Machine-learning estimates, not calculations

3C-SiC [F-43m, no. 216], v<sub>C</sub>-mediated Sr<sub>C</sub> diffusion, q=+2 by ML-predicted r2SCAN => migration barrier 5.37 eV
tetragonal ZrO<sub>2</sub> [P4<sub>2</sub>/nmc, no. 137], v<sub>Zr</sub>-mediated Al<sub>Zr</sub> diffusion, q=-5 by ML-r2SCAN => migration barrier 2.63 eV
θ-Al<sub>2</sub>O<sub>3</sub> [C2/m, no. 12], diffusion of interstitial phosphorus, q=+3 by surrogate HSE06 => migration barrier 1.93 eV